Estimates for ideal, clean interfaces

P4/mmm TiAl(001) on P63/mmc InSe(0001) was studied in ML-predicted r2SCAN+rVV10 (remark: this method failed a lab check: work of separation), where its ideal work of separation equals 2.71 J/m².
Within ML-predicted r2SCAN+rVV10, Cu3PSe4(010) on top of KLaO2(0001) is found to have an ideal work of separation of 0.37 J/m².
Within ML-predicted r2SCAN+rVV10, YH2(110) on top of PrHg(110) is found to have an ideal work of separation of 1.81 J/m².
Within ML-predicted r2SCAN+rVV10, Ba(110)/Sr-ended SrZrO3(101) (remark: this method failed a lab check: a work of adhesion's change between two substrates) is found to have an ideal work of separation of 0.8 J/m².
VIr3(110) on top of SnSb2Te4(0001) was studied in ML-predicted r2SCAN+rVV10 (remark: this method failed a lab check: work of separation), where its ideal work of separation equals 2.46 J/m².
CuAu(001) on top of RbAlF4(001) was studied in ML-predicted r2SCAN+rVV10 (remark: this method failed a lab check: work of separation), where its ideal work of separation equals 0.19 J/m².
RuAl(100) on top of HfN(100) was studied in ML-predicted r2SCAN+rVV10, where its ideal work of separation equals 4.07 J/m².
LiTl(111) on top of BaSiF6(11-20) was studied in ML-predicted r2SCAN+rVV10 (remark: this method failed a lab check: work of separation), where its ideal work of separation equals 0.67 J/m².
Within ML-predicted r2SCAN+rVV10, Pt2Si3(0001) on top of Fe(100) is found to have an ideal work of separation of 3.87 J/m².
Within ML-predicted r2SCAN+rVV10, P63/mmc V2GaC(0001) on Pnma GeS(100) (remark: this method failed a lab check: work of separation) is found to have an ideal work of separation of 2.95 J/m².
NaLuS2(10-14) on top of LaSF(101) was studied in ML-predicted r2SCAN+rVV10, where its ideal work of separation equals 1.07 J/m².
AlN(10-10) on top of BaS(100) was studied in ML-predicted r2SCAN+rVV10, where its ideal work of separation equals 0.8 J/m².
Within ML-predicted r2SCAN+rVV10, t-ZrO2(100) on top of rhombohedral GeTe(11-20) is found to have an ideal work of separation of 0.66 J/m².
Within ML-predicted r2SCAN+rVV10, WSi2(101) on top of YCu5(11-21) is found to have an ideal work of separation of 3.25 J/m².
Within ML-predicted r2SCAN+rVV10, MoB2(10-14) on top of Mn2Au(110) is found to have an ideal work of separation of 3.06 J/m².
LaH2(110) on top of LaInO3(100) was studied in ML-predicted r2SCAN+rVV10 (remark: this method failed a lab check: work of separation), where its ideal work of separation equals 1.9 J/m².
P6/mmm YCo5(10-10) on I4/mcm Ni2B(101) was studied in ML-predicted r2SCAN+rVV10, where its ideal work of separation equals 4 J/m².
Within ML-predicted r2SCAN+rVV10, Fm-3m PaN(100) on I41md TaAs(103) is found to have an ideal work of separation of 2.28 J/m².
Within ML-predicted r2SCAN+rVV10, P63/mmc V2AlC(10-10) on I-42d CuInSe2(101) (remark: this method failed a lab check: work of separation) is found to have an ideal work of separation of 1.27 J/m².
Within ML-predicted r2SCAN+rVV10, Fm-3m LiI(110) on C2/m Ga2O3(100) is found to have an ideal work of separation of 0.35 J/m².
I-4 ZnIn2Te4(100) on I-42m Cu2HgSiTe4(001) was studied in ML-predicted r2SCAN+rVV10, where its ideal work of separation equals 0.49 J/m².
Within ML-predicted r2SCAN+rVV10, P42/nmc ZrO2(001) on Pnma CaH2(001) is found to have an ideal work of separation of 1.09 J/m².
Within ML-predicted r2SCAN+rVV10, SrMg(111) on top of Rb2Te(111) (remark: this method failed a lab check: work of separation) is found to have an ideal work of separation of 0.53 J/m².
Within ML-predicted r2SCAN+rVV10, TaP(101) on top of NdMg2(110) is found to have an ideal work of separation of 2.85 J/m².